Estimates for ideal, clean interfaces

Crystal, Method, Remark, Work of separation W_sep [J/m²]
hexagonal Co(0001)/cubic LaTe(100) interface, ML-predicted r²SCAN+rVV10, -, 2.06
B2 NdCd(110)/B2 NdZn(100) interface, ML-predicted r²SCAN+rVV10, -, 2.22
hexagonal LaGa2(0001)/L12 ScRh3(100) interface, ML-predicted r²SCAN+rVV10, -, 3.94
cubic BaNbO3(111)/cubic CaSe(100) interface, ML-predicted r²SCAN+rVV10, this method failed a lab check: work of separation, 0.87
Fd-3m Ti2C(110) on Fm-3m GeTe(100), ML-predicted r²SCAN+rVV10, this method failed a lab check: work of separation, 3.79
cubic Mo3Ga(110)/face-centered cubic Pt(111) interface, ML-predicted r²SCAN+rVV10, -, 5.32
R-3m RbLuO2(10-14) on Fm-3m RbI(110), ML-predicted r²SCAN+rVV10, -, 0.43
tetragonal AlInAs2(100) [zincblende (110)]/orthorhombic CaSnO3(010) interface, ML-predicted r²SCAN+rVV10, -, 1.55
orthorhombic Si2N2O(100)/rhombohedral MoS2(0001) interface, ML-predicted r²SCAN+rVV10, -, 0.32
inverse perovskite Ti3InN(110)/cubic BaSnO3(100) interface, ML-predicted r²SCAN+rVV10, this method failed a lab check: work of separation, 3.7
orthorhombic V2B3(010)/cubic PrB6(111) interface, ML-predicted r²SCAN+rVV10, -, 3.19
Pm-3m SmRh(100) on P21/c LaTaO4(011), ML-predicted r²SCAN+rVV10, this method failed a lab check: work of separation, 1.61
pyrochlore Bi2Ru2O7(100)/tetragonal XeIF7(001) interface, ML-predicted r²SCAN+rVV10, this method failed a lab check: work of separation, 0.65
tetragonal NbAs(103)/cubic NaBr(100) interface, ML-predicted r²SCAN+rVV10, this method failed a lab check: work of separation, 0.33
cubic PtAl(110)/cubic Laves phase MgCu2(110) interface, ML-predicted r²SCAN+rVV10, -, 3.51
cubic SrS(100)/tetragonal TlInTe2(211) interface, ML-predicted r²SCAN+rVV10, -, 0.46
cubic YB12(111)/orthorhombic BaI2(001) interface, ML-predicted r²SCAN+rVV10, this method failed a lab check: work of separation, 0.43
defect chalcopyrite ZnIn2Se4(100)/cubic BaO(100) interface, ML-predicted r²SCAN+rVV10, -, 0.27
zircon-type YVO4(100)–Hf(0001) interface, ML-predicted r²SCAN+rVV10, this method failed a lab check: a work of adhesion's change between two substrates, 2.37
cubic LaH2(110)/monoclinic Ta2Te3(20-1) interface, ML-predicted r²SCAN+rVV10, -, 1.09
orthorhombic BaAg2(011)/cubic TiW(100) [bcc (100)] interface, ML-predicted r²SCAN+rVV10, -, 1.79
C49 ZrSi2(021)/rhombohedral Fe2O3(0001) interface, ML-predicted r²SCAN+rVV10, this method failed a lab check: work of separation, 1.77
V-terminated aluminium diboride-type VB2(0001)–Rh(001) interface, ML-predicted r²SCAN+rVV10, "this method has passed no lab check, and failed one on pairs that react", 6.68
Fm-3m Rb2S(111) on Cmc21 Si2N2O(100), ML-predicted r²SCAN+rVV10, -, 0.8
hexagonal Mg(10-10)/tetragonal CuAl2(110) interface, ML-predicted r²SCAN+rVV10, -, 1.72
Pm-3m ScRh3(100) on Pm-3m ThTe(111), ML-predicted r²SCAN+rVV10, -, 4.28
Pm-3m Ba3SnO(110) on F-43m BP(110), ML-predicted r²SCAN+rVV10, this method failed a lab check: work of separation, 1.08
Pu2C3-type Y2C3(110)/tetragonal BaTiO3(100) interface, ML-predicted r²SCAN+rVV10, this method failed a lab check: work of separation, 3.02
Fm-3m Ir(100) on I4/m Zr5Te4(100), ML-predicted r²SCAN+rVV10, -, 3.28
tetragonal Zr2Si(211)/rhombohedral RbLuSe2(0001) interface, ML-predicted r²SCAN+rVV10, this method failed a lab check: work of separation, 0.32
orthorhombic FeAl3Si2(110)/hexagonal NbSe2(0001) interface, ML-predicted r²SCAN+rVV10, -, 1.11
3C-Ag(100)/cubic ZrB12(110) interface, ML-predicted r²SCAN+rVV10, -, 2.33